Estimated by a model fitted to DFT

cubic NiMnSb(111) on top of hexagonal Zr₅Al₃C(0001) / estimated r²SCAN+rVV10 / ideal work of separation: 3.28 J/m^2
Pnma Sr3SiO(100) on R-3c Ba3W2O9(01-12) / estimated r²SCAN+rVV10 / ideal work of separation: 0.76 J/m^2
trigonal Nd₂O₂S(0001) on top of tetragonal AgGaSe₂(101) / estimated r²SCAN+rVV10 / ideal work of separation: 0.55 J/m^2
orthorhombic YGe(001) on top of cubic ThN(111) / estimated r²SCAN+rVV10 / ideal work of separation: 1.87 J/m^2
AuCu3-type TmIn₃(100) on top of CrB-type TaB(111) / estimated r²SCAN+rVV10 / ideal work of separation: 2.91 J/m^2
P63/mmc InGaO3(0001) on R-3m RbDyO2(0001) / estimated r²SCAN+rVV10 / ideal work of separation: 1.52 J/m^2
cubic C(110) on top of cubic CuI(110) / estimated r²SCAN+rVV10 / ideal work of separation: 1.19 J/m^2
D022 NbGa₃(001) on top of fcc Pd(110) / estimated r²SCAN+rVV10 / ideal work of separation: 4.12 J/m^2
pyrite-type PdAs₂(110) on top of cubic HoTl(110) / estimated r²SCAN+rVV10 / ideal work of separation: 2.29 J/m^2
tetragonal Sr₄As₂O(001) on top of trigonal GaAsO₄(011̄2) / estimated r²SCAN+rVV10 / ideal work of separation: 1.51 J/m^2
cubic ScAl₃(111) on top of monoclinic CaGa₄O₇(110) / estimated r²SCAN+rVV10 (remark: this method failed a lab check: work of separation) / ideal work of separation: 1.99 J/m^2
P4/mmm NbIr(101) on P63mc MoN(10-11) / estimated r²SCAN+rVV10 / ideal work of separation: 4.2 J/m^2
Pm-3m K3AuO(110) on P21/m ZrS3(001) / estimated r²SCAN+rVV10 / ideal work of separation: 0.5 J/m^2
tetragonal TiH₂(112) on top of α-SrTa₂O₆(100) / estimated r²SCAN+rVV10 (remark: this method failed a lab check: work of separation) / ideal work of separation: 1.45 J/m^2
tetragonal SrMoO₄(101) on top of orthorhombic MgB₄(001) / estimated r²SCAN+rVV10 / ideal work of separation: 0.77 J/m^2
tetragonal Co₂B(101) on top of fcc Pt(111) / estimated r²SCAN+rVV10 / ideal work of separation: 4.62 J/m^2
α-Al(110) on top of cubic KBr(100) / estimated r²SCAN+rVV10 (remark: this method failed a lab check: work of separation) / ideal work of separation: 0.24 J/m^2
Pm-3m SrTiO3(100) on P4/nmm CaHBr(001) / estimated r²SCAN+rVV10 / ideal work of separation: 0.4 J/m^2
hexagonal HfB₂(112̄0) on top of hexagonal Tm(101̄1) / estimated r²SCAN+rVV10 / ideal work of separation: 3.91 J/m^2
I-42d CdSiAs2(110) on Fm-3m NaBr(100) / estimated r²SCAN+rVV10 / ideal work of separation: 0.24 J/m^2
tetragonal Nb₅Ge₃(211) on top of bcc Mo(110) / estimated r²SCAN+rVV10 / ideal work of separation: 4.36 J/m^2
hexagonal PtSn(101̄1) on top of tetragonal Th₂N₂Te(103) / estimated r²SCAN+rVV10 (remark: this method failed a lab check: work of separation) / ideal work of separation: 1.52 J/m^2
cubic ZrB₁₂(100) on top of cubic ZrRu(100) / estimated r²SCAN+rVV10 / ideal work of separation: 4.3 J/m^2
orthorhombic Sn₂S₃(001) on top of tetragonal TlInTe₂(110) / estimated r²SCAN+rVV10 / ideal work of separation: 0.31 J/m^2